Estimates, from a fitted model

For each compound: ML-estimated second-order elastic constant C11 [gigapascals]; ML-estimated Debye temperature θ_D [K]; ML-estimated modulus of rigidity [GPa]
Sn2Na3RbBr8 is 26.5 144 7.1
Ca3NaSbO6 is 181 503 60
CsNdSe2 (R-3m) is 66 199 21.2
LaPd6.56Si6.44 (I4/mcm) is 233 358 63
PdNa2F6 is 58 304 17.2
VDyS4 is 103 268 23.2
NaBaH3 is 56 328 21.9
Nd2EuIn3Tl3S10 is 73 201 20.7
Al16Co7Hf6 is 250 434 92